interface between RuZr and a-HfSiO4, with 7 O/nm² at the interface; ML-DFT-r2SCAN (remark: a learned potential made the glass); work per unit area to separate the interface without relaxation: 2.21 J/m2